Machine-learning estimates, not calculations

formula & theory & W_sep [J m-2] \\
\hline
Fm-3m Cu(110)/Pm-3m Ti3AlC(100) stack & surrogate r²SCAN+rVV10 & 3.23 \\
Pm-3m KHgF3(110)/F-43m Li2AgSb(110) stack & surrogate r²SCAN+rVV10 & 2.19 \\